Estimates, from a fitted model

Columns: ML-estimated Debye temperature [K]; ML-estimated heat of formation [eV atom⁻¹]; ML-estimated bulk modulus K [GPa]; ML-estimated thermal conductivity κ [W/(m K)]; ML-estimated highest optical mode frequency [cm⁻¹]
SeZr3Sb2 is 302 -1.1 110 7.1 242
CaZn3Os4O12 is 440 -1.5 210 3.29 696
GdCo3Si2 is 484 -0.66 160 16.6 426
TaAlPt2 is 227 -0.8 230 13.9 261
EuRu2Al2 is 297 -0.50 100 17.9 356
Ta0.96W0.04Se2 is 200 -0.9 48 5.6 274
Ba0.25Sr0.75Ge3 is 267 -0.41 46 6.4 227
TaTiZr (Im-3m) is 183 -0.03 110 14.4 249